Machine-learning estimates, not calculations

When a Fddd Ag₂SeO₄(111)/Pmmn CrSBr(001) junction is calculated with surrogate r2SCAN+rVV10, the work per unit area to separate the interface into two free surfaces is 0.3 J m⁻².
When an Im3̄m W(111)/P6̄2m TaN(101̄0) junction is calculated with surrogate r2SCAN+rVV10, the work per unit area to separate the interface into two free surfaces is 4.61 J m⁻².
When a Pm3̄m YPt₃(111)/R3̄ CrCl₃(0001) junction is calculated with surrogate r2SCAN+rVV10 (remark: this method failed a lab check: work of separation), the work per unit area to separate the interface into two free surfaces is 0.56 J m⁻².
When Fm-3m Ag(110) on P63/mmc MnTe(10-10) is calculated with surrogate r2SCAN+rVV10 (remark: this method failed a lab check: work of separation), the work per unit area to separate the interface into two free surfaces is 0.92 J m⁻².
We ran surrogate r2SCAN+rVV10 on a Fd3̄m YNi₂(111)/Pm3̄m VTc(111) junction and found that its work per unit area to separate the interface into two free surfaces is 3.84 J m⁻².
When Pn-3m Cu2O(111) on Fd-3m Si(110) is calculated with surrogate r2SCAN+rVV10, the work per unit area to separate the interface into two free surfaces is 2.53 J m⁻².
When R-3m RbSmS2(0001) on P63/mmc LaSeF(10-12) is calculated with surrogate r2SCAN+rVV10, the work per unit area to separate the interface into two free surfaces is 0.44 J m⁻².
We ran surrogate r2SCAN+rVV10 on a P6₃/mmc Ti₂GaC(0001)/P4/mmm FePt(101) junction and found that its work per unit area to separate the interface into two free surfaces is 4.8 J m⁻².
We ran surrogate r2SCAN+rVV10 on a Fe(110)/LaInO₃(010) stack (remark: this method failed a lab check: a work of adhesion's change between two substrates) and found that its reversible work per unit area to separate the interface into two free surfaces is 2.44 J m⁻².
When a Fm3̄m Ba₂MgWO₆(100)/Pbca ZnSb(100) junction is calculated with surrogate r2SCAN+rVV10, the work per unit area to separate the interface into two free surfaces is 0.55 J m⁻².
When Cmcm ScGe(111) on Pna21 CdP2(100) is calculated with surrogate r2SCAN+rVV10 (remark: this method failed a lab check: work of separation), the work per unit area to separate the interface into two free surfaces is 1.03 J m⁻².
When a P4/mmm SrNb₄O₆(001)/P6₃/mmc Hf₂S(0001) junction is calculated with surrogate r2SCAN+rVV10, the work per unit area to separate the interface into two free surfaces is 2.49 J m⁻².
We ran surrogate r2SCAN+rVV10 on P63/mmc Pt2Si3(0001) on Pnma Cr3C2(001) and found that its work per unit area to separate the interface into two free surfaces is 3.79 J m⁻².
We ran surrogate r2SCAN+rVV10 on a P3̄1m Ta₂N(101̄0)/F4̄3m SiC(110) junction (remark: this method failed a lab check: work of separation) and found that its work per unit area to separate the interface into two free surfaces is 3.79 J m⁻².
We ran surrogate r2SCAN+rVV10 on a P6₃/mmc Zr₂InN(0001)/P6/mmm YbSi₂(101̄1) junction and found that its work per unit area to separate the interface into two free surfaces is 3.2 J m⁻².
We ran surrogate r2SCAN+rVV10 on a Pn3̄m SiC₂N₄(110)/F4̄3m ZnS(110) junction and found that its work per unit area to separate the interface into two free surfaces is 0.32 J m⁻².
When F-43m AlSb(110) on Pm-3m CsBr(100) is calculated with surrogate r2SCAN+rVV10, the work per unit area to separate the interface into two free surfaces is 0.55 J m⁻².
When a R3̄m SrSn₂As₂(0001)/Pnma CuSbS₂(001) junction is calculated with surrogate r2SCAN+rVV10 (remark: this method failed a lab check: work of separation), the work per unit area to separate the interface into two free surfaces is 0.5 J m⁻².
When an I4/m Hf₅Te₄(110)/Pm3̄m TlCl(100) junction is calculated with surrogate r2SCAN+rVV10 (remark: this method failed a lab check: work of separation), the work per unit area to separate the interface into two free surfaces is 0.34 J m⁻².
We ran surrogate r2SCAN+rVV10 on a Cmcm NiB(010)/R3̄m LaCuO₂(011̄2) junction (remark: this method failed a lab check: work of separation) and found that its work per unit area to separate the interface into two free surfaces is 1.19 J m⁻².
When an Imma BaAg₂(112)/Fd3̄m TiW(100) [bcc (100)] junction is calculated with surrogate r2SCAN+rVV10, the work per unit area to separate the interface into two free surfaces is 2.05 J m⁻².
When a Pm3̄m TmAu(110)/Fm3̄m Pt(111) junction is calculated with surrogate r2SCAN+rVV10, the work per unit area to separate the interface into two free surfaces is 4.37 J m⁻².
We ran surrogate r2SCAN+rVV10 on a Pm3̄m TiRu(100)/I4̄2d AgGaSe₂(101) junction (remark: this method failed a lab check: work of separation) and found that its work per unit area to separate the interface into two free surfaces is 2.64 J m⁻².
When a P6₃/mmc Pt₂Si₃(101̄0)/Fm3̄m LiF(100) junction is calculated with surrogate r2SCAN+rVV10 (remark: this method failed a lab check: work of separation), the work per unit area to separate the interface into two free surfaces is 0.36 J m⁻².